Estimates for ideal, clean interfaces

Formula; Method; Remark; Result
BaO(100) on top of Li₂O(111); estimated r2SCAN+rVV10; -; interface separation energy 0.6 J m-2
Cu(110) on top of HfRu(100); estimated r2SCAN+rVV10; -; interface separation energy 3.9 J m-2
cubic CdS(110) on top of ZnGa₂Te₄(100); estimated r2SCAN+rVV10; -; interface separation energy 0.2 J m-2
P42/mnm GeO2(110) on R-3m CuCrO2(01-12); estimated r2SCAN+rVV10; -; interface separation energy 2 J m-2
HfC(100) on top of NiB(010); estimated r2SCAN+rVV10; -; interface separation energy 2.5 J m-2
ferroelectric orthorhombic ZrO₂(100) on top of GdNbO₄(110); estimated r2SCAN+rVV10; -; interface separation energy 1.3 J m-2
interface between Ce(111) and Si-terminated Mo₃Si(110); estimated r2SCAN+rVV10; this method has passed no lab check, and failed one on pairs that react; work of interfacial separation per unit area 3.3 J m-2
TaN(11-20) [P-6m2] on top of NbAs₂(10-1); estimated r2SCAN+rVV10; -; interface separation energy 2.1 J m-2
CoAl(110) on top of Ni₃C(01-12); estimated r2SCAN+rVV10; -; interface separation energy 4.3 J m-2
P63/mmc Zr(0001) on Pm-3m Ni3Si(111); estimated r2SCAN+rVV10; -; interface separation energy 4.5 J m-2
HgI₂(001) on top of ZnRh₂O₄(110); estimated r2SCAN+rVV10; -; interface separation energy 0.9 J m-2
TiW(100) [bcc (100)] on top of HfS₂(0001); estimated r2SCAN+rVV10; this method failed a lab check: work of separation; interface separation energy 2 J m-2
Cmme Pb2OClF(111) on I4/mmm Pr2O2Te(101); estimated r2SCAN+rVV10; -; interface separation energy 1.1 J m-2
SnO₂(100) on top of Ag₂BaGeS₄(001); estimated r2SCAN+rVV10; -; interface separation energy 0.8 J m-2
La(111) on V-ended V2AlC(0001) (211 MAX structure); estimated r2SCAN+rVV10; this method has passed no lab check, and failed one on pairs that react; work of interfacial separation per unit area 3 J m-2
Pnma Pt2Ge3(201) on R-3m ScAlCO(01-12); estimated r2SCAN+rVV10; this method failed a lab check: work of separation; interface separation energy 1.9 J m-2
TiW(100) [bcc (100)] on top of Ti₂C(100); estimated r2SCAN+rVV10; -; interface separation energy 4.8 J m-2
MoSi₂(110) on top of Ta₅N₆(0001); estimated r2SCAN+rVV10; -; interface separation energy 2.8 J m-2
Pbcn W2C(010) on Pm-3m TbZn(110); estimated r2SCAN+rVV10; -; interface separation energy 3.9 J m-2
R-3 CaPtF6(01-12) on Fddd Ag2SeO4(001); estimated r2SCAN+rVV10; -; interface separation energy 0.6 J m-2
Cu₆Sn₅(110) on top of TiIr₃(110); estimated r2SCAN+rVV10; -; interface separation energy 4 J m-2
HfSi(001) on top of CuInS₂(101); estimated r2SCAN+rVV10; this method failed a lab check: work of separation; interface separation energy 1.4 J m-2
CuAu(001) on top of NiMnSb(110); estimated r2SCAN+rVV10; -; interface separation energy 2.7 J m-2
Bi₂Sn₂O₇(110) on top of Cu₂HgGeS₄(110); estimated r2SCAN+rVV10; -; interface separation energy 0.5 J m-2
ScGe(111) on top of LaP(100); estimated r2SCAN+rVV10; this method failed a lab check: work of separation; interface separation energy 1.3 J m-2
P-43m Cu3TaS4(110) on Fddd BaAu2P4(001); estimated r2SCAN+rVV10; -; interface separation energy 0.9 J m-2
interface between Ba(110) and V-terminated V₃Si(001); estimated r2SCAN+rVV10; this method has passed no lab check, and failed one on pairs that react; work of interfacial separation per unit area 1.8 J m-2
PrHg(111) on top of Nb₂GaC(0001); estimated r2SCAN+rVV10; -; interface separation energy 2.8 J m-2
TcP₃(100) on top of ZnO₂H₂(001); estimated r2SCAN+rVV10; -; interface separation energy 1.3 J m-2
C2/m Nb2Se(001) on Fm-3m HfO2(111); estimated r2SCAN+rVV10; this method failed a lab check: work of separation; interface separation energy 0.9 J m-2
Ag₂MoO₄(110) on top of cubic LaAlO₃(110); estimated r2SCAN+rVV10; -; interface separation energy 1.6 J m-2
YF₃(010) on top of HfS₃(001); estimated r2SCAN+rVV10; -; interface separation energy 0.3 J m-2